ML-r2SCAN meta-GGA predicts that the (01-1) surface plane of Ni₆Al₃Ge₂Si [P1] has a F adsorption energy (r2SCAN) of -1.47 eV.
ML-r2SCAN meta-GGA gives Be₂SnSiN₄ [I-4] a rigidity modulus of 137 GPa.
ML-HSE06 with spin–orbit coupling predicts that the GaAs₀.₀₆₂₅Sb₀.₉₃₇₅–AlP₀.₂₅Sb₀.₇₅ heterointerface, (001) orientation, at the in-plane lattice constant of InP (remark: this method failed a lab check) has a conduction band offset ΔEc (positive if lower in the first layer) of -0.07 eV.
ML-r2SCAN meta-GGA predicts that MnNiAlSi [Pmmm] has a predicted bandgap of 0.00 eV.